Machine-learning estimates, not calculations

compound & space group & system & theory & remark & result \\
\hline
zinc-blende SiGe & - & pair made of Ge-site Bi and Si-site As, modeled as an ordered alloy & ML-estimated hybrid DFT (HSE06) & shallow levels aren't counted & (1+/2+) level relative to the valence band maximum 0.69 eV \\
corundum Al$_{2}$O$_{3}$ & R-3c & $\mathrm{Vac_{Al}}$-mediated $\mathrm{Ni_{Al}}$ diffusion, charge state -3 & surrogate DFT (r2SCAN) & - & migration barrier 2.32 eV \\